Estimated by a model fitted to DFT

formula & space group & case & functional & remark & result \\
\hline
monoclinic hafnium oxide & - & (Mn$_{Hf}$ + Ti$_{Hf}$) complex & estimated hybrid DFT (HSE06) & shallow levels aren't counted & E(-1/-2) - E$_{VBM}$ 2.78 eV \\
diamond cubic silicon & Fd-3m & (Hf$_{Si}$ + In$_{Si}$) complex & surrogate hybrid DFT (HSE06) & - & pairing energy for neutral pair from neutral constituents (energy cost of separating the pair) 0.35 eV \\
4H-silicon carbide & - & (Bi$_{C}$ + C$_{Si}$) complex & ML-predicted hybrid DFT (HSE06) & - & pairing energy for neutral pair from neutral constituents (energy cost of separating the pair) 2.13 eV \\
β-Si3N4 & P63/m & Ba on Si's site next to Hf on Si's site & surrogate hybrid DFT (HSE06) & shallow levels aren't counted & E$_{CBM}$ - E(-1/-2) 3.35 eV \\